Surrogate-model predictions

Formula  Method  Remark  Ideal work of separation [J/m2]
P63mc GaN(0001)B on Fm-3m Li2Te(111)  ML-r²SCAN+rVV10  -  1.4
KYS2(0001)/TbN(100) interface  ML-r²SCAN+rVV10  -  0.2
Ni3C(10-14)/body-centered cubic W(100) interface  ML-r²SCAN+rVV10  -  5.6
LaPd3(111)/Mo2C(101) interface  ML-r²SCAN+rVV10  -  2.9
P-4m2 InGaSb2(100) [zincblende (110)] on C2/m Zn2V2O7(021)  ML-r²SCAN+rVV10  -  0.8
Ta2Ni(211)/NbP(103) interface  ML-r²SCAN+rVV10  -  4.2
hexagonal CuAlO2(11-20)/Mg3P2O8(011) interface  ML-r²SCAN+rVV10  -  1.2
LiGa(111)/YSb(100) interface  ML-r²SCAN+rVV10  -  0.7
Cmcm YGe(111) on I4/mmm In(001)  ML-r²SCAN+rVV10  -  1.3
Ge(110)/PdSe2(001) interface  ML-r²SCAN+rVV10  -  0.7
Ag3Sn(001)/YPo(100) interface  ML-r²SCAN+rVV10  -  1.2
Zn(0001)/LaN(100) interface  ML-r²SCAN+rVV10  this method failed a lab check: work of separation  1.2
Ti2N(210)/Ti3B4(001) interface  ML-r²SCAN+rVV10  -  3.2
PrMg2(111)/V2GaC(0001) interface  ML-r²SCAN+rVV10  -  2.9
La2BiO2(101)/cubic CdS(111)A interface  ML-r²SCAN+rVV10  this method failed a lab check: work of separation  1.4
LaPb3(111)/HfS2(0001) interface  ML-r²SCAN+rVV10  this method failed a lab check: work of separation  0.6
Pt3Ge(211)/IrGe(001) interface  ML-r²SCAN+rVV10  -  2.9
PdAs2(100)/Hf(10-11) interface  ML-r²SCAN+rVV10  -  3.6
ScAlO3(001)/GdAlO3(100) interface  ML-r²SCAN+rVV10  -  3.7
TiIr3(110)/B13C2(01-12) interface  ML-r²SCAN+rVV10  -  4.9
P63/mmc AuSn(10-11) on Fm-3m TbAs(100)  ML-r²SCAN+rVV10  -  1.2
interface between CuZn(110) and ZrO2(111) (baddeleyite type)  ML-r²SCAN+rVV10  this method failed a lab check: a work of adhesion's change between two substrates  0.9
P21/c MoO2(100) on P-62m Pd2Si(0001)  ML-r²SCAN+rVV10  -  1.5
Ta4AlC3(0001)/YB4(100) interface  ML-r²SCAN+rVV10  -  2.9